# Estimates from a network trained on simulations for known or invented materials

formula & theory & interface energy [J/m²] \\
\hline
GaN (0001)–Hf5Ge3 interface & ML-DFT (r2SCAN) & 0.60 \\
diamond (111)–Pd3Pb interface & ML-DFT (r2SCAN) & 4.10 \\
SiGe (100)–ZrRuSi interface & ML-DFT (r2SCAN) & 1.03 \\
Ga2AsSb (110)–Ca2N interface & ML-DFT (r2SCAN) & -0.49 \\
ZnS (001)–PtSn interface & ML-DFT (r2SCAN) & 1.16 \\
BP (001)–Sn interface & ML-DFT (r2SCAN) & 0.88 \\
AlAs (110)–YPd3 interface & ML-DFT (r2SCAN) & 0.39 \\
Ni2In3 on Si(111), with segregated Ga & ML-DFT (r2SCAN) & 0.61 \\
SiGe (110)–Pt2Ta interface & ML-DFT (r2SCAN) & 0.41 \\
CoIn2 on SiGe(001) & ML-DFT (r2SCAN) & 0.61 \\
CdS (0001)–Ba interface & ML-DFT (r2SCAN) & -4.59 \\
MgAu on diamond(001) & ML-DFT (r2SCAN) & 4.42 \\